# Predictions of a model fitted to DFT for real and hypothetical materials (not first-principles results)

1. TiGe₂N₄ [Pnma]: ML-r²SCAN estimated band gap 2.00 eV
2. largely disordered AlCd electrode on a-HfO₂, with 2 O/nm² at the interface: ML-r²SCAN (remark: a learned potential made the glass) unrelaxed work of separation 2.70 J/m²
3. ZrNi₂O₄ [P2₁/c]: ML-r²SCAN+U (remark: without LO-TO splitting) highest zone-center phonon 684 cm-1
4. K₂SnSb₂Te₆Rh₅ [P6̄2m]: ML-r²SCAN+rVV10 formation energy -0.53 eV/atom
5. MgSe [F4̄3m], neutral V_Se, μ_Se at the Se-rich limit: ML-r²SCAN+rVV10 formation energy 4.59 eV
6. YPd₃/CdZnTe₂(001): ML-r²SCAN interface energy 0.21 J/m²
7. K2Cu2SnO4 [C2/c]: ML-r²SCAN hole mass 5.9 m_e
8. Ga₂Fe₄Lu [Pnnm], (120)-oriented surface: ML-r²SCAN surface energy 1.82 J/m2
9. Sc5Na2Te2 [Cmce], (111) surface: ML-r²SCAN surface energy 0.63 J/m2
10. MnS₂ [Pbca]: ML-r²SCANh formation energy -0.75 eV/atom
11. Ni₃Mo₂O₁₁Sn [P1̄], (101̄)-oriented surface, from the bulk band edges: ML-r²SCAN+U ionization potential 7.37 eV
12. GaRb₃P₂ [Ibam], (010)-oriented surface: ML-r²SCAN+rVV10 surface energy 0.24 J/m2
13. W(110) on a LaInO₃(001) substrate: ML-r²SCAN+rVV10 with HSE06 band edges electron barrier 0.89 eV
14. CuBe₂O₃ [Immm], (001)-oriented surface: ML-r²SCAN ionization potential 5.46 eV
15. interface between a-Si₀.₈Ge₀.₂O₂ and monolayer WS₂: ML-r²SCAN with hybrid band edges (remark: a learned potential made the glass; this method failed a lab check) electron barrier 2.18 eV
16. monolayer antimonene/Mo(100): ML-r²SCAN+rVV10 with HSE06 band edges (remark: this method failed a lab check) electron barrier 1.09 eV